# Properties predicted by machine learning

Calculations on an ordered NdSe$_{0.25}$S$_{0.75}$(10-16) slab (P6$_3$/mmc) with ML-r2SCAN meta-GGA yield a surface energy σ of 0.94 J m⁻². With ML-r2SCAN meta-GGA, we obtain for a NaSn$_2$BiO$_6$(0 0 1) slab (C2) a surface energy σ of 0.83 J m⁻².